Estimated by a model fitted to DFT

| formula | space group | system | method | result |
|---|---|---|---|---|
| germanium | - | nearest-neighbour configuration of one Ag atom in place of a host Ge atom and Bi occupying one Ge site | ML-HSE06 | binding energy at E_F = mid-gap 0.69 eV |
| HfZrO4 | Pc | nearest-neighbor pair of Li replacing a Hf atom and Fe substituting for Hf, an ordered alloy | ML-predicted HSE06 | charge-conserving binding energy for Fe_Hf(-1) + Li_Hf(0) → Fe_Hf–Li_Hf(-1) 0.64 eV |
| sphalerite ZnSe | - | Mg on the Zn sublattice directly beside Sn at a site normally held by Zn | surrogate HSE06 | association energy for Mg_Zn(0) + Sn_Zn(0) → Mg_Zn–Sn_Zn(0) 0.14 eV |
| β-Si3N4 | - | Nb on Si's site next to Ti on Si's site | ML-predicted HSE06 | energy lowering upon pairing, Nb_Si(0) + Ti_Si(0) → Nb_Si–Ti_Si(0) 0.61 eV |
| wurtzite BeO | P63mc | nearest-neighbor pair of a K atom at an interstitial site and an extra, interstitial Co atom | ML-predicted HSE06 | binding energy (positive if they attract) (Fermi level at the conduction band's bottom) 1.23 eV |
| zinc-blende SiGe | F-43m | Fe_i-Ni_i pair, an ordered alloy | ML-predicted HSE06 | fixed-charge binding energy for Fe_i(0) + Ni_i(0) → Fe_i–Ni_i(0) 0.26 eV |
| cubic Y2O3 | Ia-3 | Mo at a site normally held by Y and the Ge-on-Y substitution on neighbouring sites | ML-estimated HSE06 | fixed-charge binding energy (q = +2) 0.27 eV |
| 3C-SiC | - | Cl_C-Sn_C complex | ML-predicted HSE06 | neutral binding energy 0.15 eV |
| cuprite (Cu2O) | - | substitutional indium on the copper sublattice paired with the oxygen vacancy | ML-predicted HSE06 | binding energy at E_F = the conduction band's bottom 0.42 eV |
| BN | F-43m | single Cl atom replacing N as a nearest neighbour of the H_i defect | estimated HSE06 | equilibrium binding energy at mid-gap 0.88 eV |
| m-HfO2 | - | one Ta atom in place of a host Hf atom and Ti at a site normally held by Hf on neighbouring sites | estimated HSE06 | neutral-state association energy 1.16 eV |
| beta-Ga2O3 | C2/m | substitutional Be on the Ga site directly beside one P atom in place of a host O atom | surrogate HSE06 | binding energy (positive if they attract) (Be_Ga(-1) + P_O(0) → Be_Ga–P_O(-1)) 0.3 eV |
| zinc-blende InP | - | Sr_In-Te_P complex | ML-predicted HSE06 | binding energy for Sr_In(-1) + Te_P(+1) → Sr_In–Te_P(0) 0.42 eV |
| α-quartz SiO2 | - | complex of magnesium at a silicon site and antimony in place of one silicon atom | surrogate HSE06 | binding energy (positive if they attract) (Fermi level at the valence band's top) 0.26 eV |
| alpha-Al2O3 | - | Ga on O's site next to P on Al's site | estimated HSE06 | binding energy of the neutral pair 3.74 eV |
| monoclinic ZrO2 | - | C on O's site next to interstitial N | surrogate HSE06 | complex binding energy, C_O(+4) + N_i(-1) → C_O–N_i(+3) 3.68 eV |